β-In0.25Ga1.75O3/β-Al1.25Ga0.75O3 heterojunction, pseudomorphic on β-Ga2O3(−201); an ML model of a dielectric-dependent hybrid + SOC (remark: this method failed a lab check); conduction band offset ΔEc (positive if lower in the first layer): 1.06 eV
β-Ga2O3/β-Al0.25Ga1.75O3 on β-In0.25Ga1.75O3(010); an ML model of a dielectric-dependent hybrid + SOC (remark: this method failed a lab check); conduction band offset ΔEc (positive if lower in the first layer): 0.22 eV
β-In0.5Ga1.5O3/β-Al1.5In0.25Ga0.25O3 heterojunction, pseudomorphic on β-Ga2O3(010); an ML model of a dielectric-dependent hybrid + SOC (remark: this method failed a lab check); conduction band offset ΔEc (positive if lower in the first layer): 1.48 eV
β-Al0.75In0.5Ga0.75O3/β-Al1.5In0.25Ga0.25O3 on β-Al0.5Ga1.5O3(001); an ML model of a dielectric-dependent hybrid + SOC (remark: this method failed a lab check); conduction band offset ΔEc (positive if lower in the first layer): 0.89 eV
β-Al1.5Ga0.5O3/β-AlIn0.5Ga0.5O3 heterojunction, pseudomorphic on β-Ga2O3(−201); an ML model of a dielectric-dependent hybrid + SOC (remark: this method failed a lab check); conduction band offset ΔEc (positive if lower in the first layer): -0.93 eV
β-Al1.5In0.25Ga0.25O3/β-AlIn0.25Ga0.75O3 on β-In0.5Ga1.5O3(−201); an ML model of a dielectric-dependent hybrid + SOC (remark: this method failed a lab check); conduction band offset ΔEc (positive if lower in the first layer): -0.35 eV
β-Al0.25Ga1.75O3/β-Al0.25In0.5Ga1.25O3 on β-Ga2O3(−201); an ML model of a dielectric-dependent hybrid + SOC (remark: this method failed a lab check); conduction band offset ΔEc (positive if lower in the first layer): -0.22 eV
KTa0.25Sb0.75O3/LaAl0.25In0.75O3 heterojunction, pseudomorphic on PbGeO3(001); an ML model of a dielectric-dependent hybrid + SOC (remark: this method failed a lab check); conduction band offset ΔEc (positive if lower in the first layer): 2.60 eV